Approximate values from a learned model:

According to ML-r2SCAN+rVV10, a-Si–B–O–N (30.7 at.% Si, 10.2 at.% B, 23.6 at.% O and 35.4 at.% N) (remark: a learned potential made the glass) has a formation energy of -1.66 eV/atom.
At the ML-r2SCAN level, Si and Pt on each other's sites in PtSi64 [P-43m] (charge: 0) shows a swap energy ΔE_swap for two nearby atoms of 1.48 eV.